Output of a DFT surrogate for possibly hypothetical materials (not simulated directly)

Calculations on Al₂Co₃Ru₃SbZr₃ (Cm, No. 8) with ML-r2SCAN yield a clamped-ion dielectric permittivity ε(∞) of 24.0.
With ML-r2SCANh, we obtain for K₃PS₃ (P2₁/c, No. 14) a clamped-ion dielectric permittivity ε(∞) of 3.29.
Calculations on BrI₃SSb₂ (R3m, No. 160) with ML-HSE06 yield a clamped-ion dielectric permittivity ε(∞) of 7.27.
Calculations on BaCuO2 (Cmcm) with ML-HSE06, on the structure from r2SCAN+U yield an ion-clamped dielectric constant from the HSE06 hybrid functional of 4.23.